Estimates, from a fitted model

For each compound: ML-estimated Debye temperature [kelvins]; ML-estimated volume per atom [Å³]; ML-estimated heat of formation [eV per atom]
MgTb2Si2C is 410, 18.6, -0.63
SnBS is 290, 19.0, -0.33
W4Ga20Se is 270, 18.3, -0.12
Sc6Mn23O is 410, 14.3, -0.32
Cu3Ag4Se4 is 180, 19.1, -0.15
ordered Al1.5In1.5Re is 300, 18.4, -0.12
Os4CaAs3 is 270, 16.7, -0.22
MgSb2 is 210, 30, -0.27
Zn3Zr2Si3O13 is 510, 11.8, -2.98
Hg2Ir2O7 is 290, 12.4, -0.73
Na0.3TaO1.2Si0.8 is 420, 13.2, -1.82
Pd2LaB2N (space group I4/mmm, tetragonal) is 350, 13.3, -0.80
C3Cr2Sm2 is 390, 13.9, -0.40
DyGe2Ru2 is 300, 17.4, -0.68
CoO4N9H5 is 290, 10.7, -0.14
Fe1.23TaTe2.7Se0.3 is 180, 24, -0.33
Co2NbTl is 280, 14.7, 0.01
Cr0.477Nb4.293Te4 (space group I4/m, tetragonal) is 240, 22, -0.44
SnCr2O8 is 320, 14.5, -1.61
ZrNi2Si (space group Fm-3m) is 380, 13.6, -0.77
LaLiO2 (space group Pnma, orthorhombic) is 410, 13.5, -3.13
Pr1.2Ce0.8Ir2O7 is 380, 12.6, -2.29
YSi6Sn6 is 300, 24, -0.08
Ru2GaMn is 430, 13.5, -0.29
Ga2Hf4O is 280, 16.9, -1.19
Fe2Ti3Ge6 is 410, 14.9, -0.45
Zr0.9Nb0.1 is 220, 23, -0.05
Cu2InTa is 250, 15.2, -0.04
Sr5Si4 is 290, 30, -0.49
NiCoGe is 370, 11.7, -0.24
Rb0.77Tb2Ag3.23Se5 is 190, 25, -1.20
Eu2Mn3P1.96V0.04O2 is 310, 16.3, -1.76